Estimates for ideal, clean interfaces

[surrogate r2SCAN+rVV10] SrIn₂P₂(0001) [P6₃/mmc] with a TiN(100) [Fm-3m] overlayer (remark: this method failed a lab check: work of separation): W_sep = 1.17 J m-2
[surrogate r2SCAN+rVV10] Ia-3 In2O3(110) on F-43m BeS(110): W_sep = 2.26 J m-2